ML-r2SCAN+rVV10 gives TaN (11-20) (P-62m) grown on trigonal Ta2C (0001) (remark: this method failed a lab check) a work of interfacial separation of 4.8 J m⁻².
ML-r2SCAN+rVV10 predicts that a neutral vacant zinc site in ordered Mg0.5Zn0.5Se (R3m, #160) (Zn-rich conditions) has a defect formation energy of 4.2 eV.
ML-r2SCAN+rVV10 gives In8TeS7 (R3m) a hole eff. mass of 0.6 m₀.
ML-r2SCAN gives Sr2Mg6Zn3 (P-62m, #189) a Drude plasma energy ħΩ_p of 4.6 eV.
ML-r2SCAN+rVV10 with HSE06 band edges gives the TiO2-terminated cubic perovskite-structured SrTiO3 (001)–Re (0001) interface an n-type barrier height of 0.3 eV.
ML-r2SCAN with HSE06's shift predicts that amorphous Al0.82Ta0.18O0.672N0.672 (remark: a learned potential made the glass; this method failed a lab check) has a predicted band gap energy by the Tauc method of 3.8 eV.
ML-r2SCAN predicts that amorphous 38.9Al2O3·61.1MgO (remark: a learned potential made the glass) has a predicted band gap E_g including band-tail states of 3.7 eV.
ML-r2SCAN gives ordered RbSn0.5Ge0.5 (P-42c, #112) (temperature: 300) a κ_L (avg., isotopically pure, 300 K, r2SCAN-BTE) of 0.28 W/mK.